# ML estimates for known or invented materials

[ML-r2SCAN+rVV10] BaAgTe₂S₄ (space group I-42m): plasma frequency = 3.10 eV
[ML-r2SCAN] BaMnAl (space group P21/c): plasma frequency = 1.39 eV